Ba2 Pt3 Sn2 (C2/m, No. 12) by ML-r2SCAN => maximum plasma energy ħω_p 4.28 eV
Ba2 Mn1 Te3 (Pnma, No. 62) by ML-r2SCAN+SOC => linear-in-k valence-band spin-splitting parameter 0.0000 eV Å